Estimated by a model fitted to DFT

## Ru2Si(010)/Li(110) junction
estimated r²SCAN+rVV10 results
W_sep: 2.4 J m⁻²

## Be(10-11)/LaPt2(111) junction
estimated r²SCAN+rVV10 results
W_sep: 2.9 J m⁻²

## InGaAs2(100) [zincblende (110)]/In4Se3(010) junction
estimated r²SCAN+rVV10 results
W_sep: 0.5 J m⁻²

## ZrSi2(010)/BaMoO4(001) junction
estimated r²SCAN+rVV10 results
remark: this method failed a lab check: work of separation
W_sep: 1.6 J m⁻²

## LaScO3(100)/CoAsS(010) junction
estimated r²SCAN+rVV10 results
W_sep: 1.1 J m⁻²

## LaMg(110)/ScB2(10-11) junction
estimated r²SCAN+rVV10 results
W_sep: 2.3 J m⁻²

## Y3TaO7(110)/CaZnF4(112) junction
estimated r²SCAN+rVV10 results
W_sep: 2 J m⁻²

## F-43m GaAs(110) on Pm-3m KZnF3(100)
estimated r²SCAN+rVV10 results
W_sep: 0.6 J m⁻²

## Os(0001)/GaPO4(01−12) interface
estimated r²SCAN+rVV10 results
remark: this method failed a lab check: a work of adhesion's change between two substrates
W_sep: 1.3 J m⁻²

## IrO2(110)/BeF2(01-11) junction
estimated r²SCAN+rVV10 results
remark: this method failed a lab check: work of separation
W_sep: 1.3 J m⁻²

## Gd2BiO2(001)/CuBr(110) junction
estimated r²SCAN+rVV10 results
remark: this method failed a lab check: work of separation
W_sep: 2 J m⁻²

## Fm-3m Ag(110) on I4/mcm W5Si3(110)
estimated r²SCAN+rVV10 results
W_sep: 2.5 J m⁻²

## R-3m Y2C(0001) on Pnma TiB(001)
estimated r²SCAN+rVV10 results
W_sep: 3.1 J m⁻²

## P63/mmc Ti(0001) on Pm-3n V3Ge(111)
estimated r²SCAN+rVV10 results
W_sep: 4.4 J m⁻²

## P21/c TaON(100) on P4/nmm Ba2OTe(001)
estimated r²SCAN+rVV10 results
W_sep: 0.8 J m⁻²

## Fe3Al(100)/V5Si3(100) junction
estimated r²SCAN+rVV10 results
W_sep: 5 J m⁻²

## Fm-3m NbC(100) on P-3m1 PtS2(0001)
estimated r²SCAN+rVV10 results
remark: this method failed a lab check: work of separation
W_sep: 1 J m⁻²

## Fm-3m Mg2Si(110) on P-43m Cu3NbSe4(110)
estimated r²SCAN+rVV10 results
W_sep: 0.9 J m⁻²

## Mo(110) on AlN(10−10) (wurtzite structure)
estimated r²SCAN+rVV10 results
remark: this method failed its lab check
W_sep: 3.1 J m⁻²

## Cr3C2(001)/CsBr(110) junction
estimated r²SCAN+rVV10 results
remark: this method failed a lab check: work of separation
W_sep: 0.6 J m⁻²

## Hf3Si2(100)/Cu3Au(110) junction
estimated r²SCAN+rVV10 results
W_sep: 3.5 J m⁻²

## YIr2(111)/PrMg(100) junction
estimated r²SCAN+rVV10 results
W_sep: 3.3 J m⁻²

## BiTaO4(010)/Ge2ON2(110) junction
estimated r²SCAN+rVV10 results
W_sep: 1.9 J m⁻²

## NbC(100)/Pb(100) junction
estimated r²SCAN+rVV10 results
W_sep: 0.9 J m⁻²

## C2/m TiO(201) on P63/mmc PtSb(10-10)
estimated r²SCAN+rVV10 results
W_sep: 2.1 J m⁻²

## NbRu(101)/B6As(10-11) junction
estimated r²SCAN+rVV10 results
remark: this method failed a lab check: work of separation
W_sep: 4 J m⁻²

## P63/mmc Pt2Si3(10-10) on Fdd2 Sr3As4(110)
estimated r²SCAN+rVV10 results
remark: this method failed a lab check: work of separation
W_sep: 1.2 J m⁻²

## HfSiO4(110)/K2PtS2(011) junction
estimated r²SCAN+rVV10 results
W_sep: 0.4 J m⁻²

## ZrSiSe(001)/CuS2(100) junction
estimated r²SCAN+rVV10 results
W_sep: 0.3 J m⁻²

## PtIn2(111)/Cr5B3(001) junction
estimated r²SCAN+rVV10 results
W_sep: 3.1 J m⁻²

## SrTl(100)/α-W(100) junction
estimated r²SCAN+rVV10 results
W_sep: 2.7 J m⁻²

## HfIr3(110)/TiB(001) junction
estimated r²SCAN+rVV10 results
W_sep: 5.5 J m⁻²